Machine-learning estimates, not calculations

formula	space group	system	functional	remark	result
Si	-	(In_Si–Mg_Si) defect complex	estimated HSE	shallow levels aren't counted	transition level ε(-/0) measured down from the CBM 0.58 eV
4H-SiC	P63mc	F on C's site next to Zr on Si's site	ML-predicted HSE	-	pair binding energy (> 0 is attractive) for Fermi level at the conduction band minimum 2.5 eV
HfO2	Pca21	interstitial Hf next to interstitial O	ML-predicted HSE	shallow levels aren't counted	transition level ε(0/2+) measured down from the CBM 1.86 eV